Estimates from a network trained on simulations for materials that may not exist:

We ran ML-r2SCAN+rVV10 on a (01-15)-oriented surface of rhombohedral AcNaTe2 (R-3m, no. 166) and found that its specific surface energy is 0.46 J/m2.
We ran ML-r2SCAN+rVV10 on amorphous La55Ta26Si19 oxide (remark: a learned potential made the glass) and found that its mass density is 6.25 g cm⁻³.